Properties predicted by machine learning for materials that may not exist.

Q: What does ML-HSE06 + SOC give for CdS0.8125Se0.1875/Al0.6875Ga0.3125Sb on GaSb(110) (remark: this method failed a lab check)?
A: The band offset CBM(Al0.6875Ga0.3125Sb) − CBM(CdS0.8125Se0.1875) is 1.25 eV.